Estimates from a network trained on simulations

crystalline Pt3YC4–Al2O3 interface, interfacial oxygen 7 nm⁻² by ML-DFT (r2SCAN) (remark: a learned potential made the glass) => unrelaxed work of separation 2.21 J/m²
HfW on amorphous HfO2 by ML-DFT (r2SCAN) (remark: a learned potential made the glass) => unrelaxed work of separation 3.71 J/m²
crystalline TiWN2–HfSiO4 interface, interfacial oxygen 7 nm⁻² by ML-DFT (r2SCAN) (remark: a learned potential made the glass) => unrelaxed work of separation 2.80 J/m²
W3Au–SiO2 interface by ML-DFT (r2SCAN) (remark: a learned potential made the glass) => unrelaxed work of separation 0.72 J/m²
Y3Zn–SiO2 interface by ML-DFT (r2SCAN) (remark: a learned potential made the glass) => unrelaxed work of separation 3.34 J/m²
largely disordered Ta3Ca–HfO2 interface by ML-DFT (r2SCAN) (remark: a learned potential made the glass) => unrelaxed work of separation 3.81 J/m²
Hf3Rh–Al2O3 interface by ML-DFT (r2SCAN) (remark: a learned potential made the glass) => unrelaxed work of separation 3.57 J/m²
Al3Zn–HfSiO4 interface by ML-DFT (r2SCAN) (remark: a learned potential made the glass) => unrelaxed work of separation 1.18 J/m²
FeIr on amorphous HfO2 with 2 O/nm² between them by ML-DFT (r2SCAN) (remark: a learned potential made the glass) => unrelaxed work of separation 2.29 J/m²
crystalline PtW–ZrO2 interface by ML-DFT (r2SCAN) (remark: a learned potential made the glass) => unrelaxed work of separation 3.04 J/m²
AlCo–ZrO2 interface by ML-DFT (r2SCAN) (remark: a learned potential made the glass) => unrelaxed work of separation 2.43 J/m²
Y3Ni–ZrO2 interface, interfacial oxygen 4.5 nm⁻² by ML-DFT (r2SCAN) (remark: a learned potential made the glass) => unrelaxed work of separation 4.46 J/m²
Ru3Fe on amorphous ZrO2 by ML-DFT (r2SCAN) (remark: a learned potential made the glass) => unrelaxed work of separation 2.10 J/m²
largely disordered Zr3Zn–ZrO2 interface by ML-DFT (r2SCAN) (remark: a learned potential made the glass) => unrelaxed work of separation 4.16 J/m²
AlSi3–ZrO2 interface by ML-DFT (r2SCAN) (remark: a learned potential made the glass) => unrelaxed work of separation 2.39 J/m²
IrRh–SiO2 interface by ML-DFT (r2SCAN) (remark: a learned potential made the glass) => unrelaxed work of separation 0.56 J/m²
largely disordered NbPt–ZrO2 interface, interfacial oxygen 2 nm⁻² by ML-DFT (r2SCAN) (remark: a learned potential made the glass) => unrelaxed work of separation 3.95 J/m²
crystalline InRh–HfSiO4 interface, interfacial oxygen 4.5 nm⁻² by ML-DFT (r2SCAN) (remark: a learned potential made the glass) => unrelaxed work of separation 1.78 J/m²
Pt3Rh–ZrO2 interface by ML-DFT (r2SCAN) (remark: a learned potential made the glass) => unrelaxed work of separation 1.57 J/m²
Ti3Be–SiO2 interface by ML-DFT (r2SCAN) (remark: a learned potential made the glass) => unrelaxed work of separation 3.33 J/m²
Ni3Al–HfSiO4 interface by ML-DFT (r2SCAN) (remark: a learned potential made the glass) => unrelaxed work of separation 1.09 J/m²
PtRu–HfO2 interface, interfacial oxygen 2 nm⁻² by ML-DFT (r2SCAN) (remark: a learned potential made the glass) => unrelaxed work of separation 2.06 J/m²
Y3Nb–Al2O3 interface by ML-DFT (r2SCAN) (remark: a learned potential made the glass) => unrelaxed work of separation 3.91 J/m²
Ga3Be–Al2O3 interface by ML-DFT (r2SCAN) (remark: a learned potential made the glass) => unrelaxed work of separation 1.17 J/m²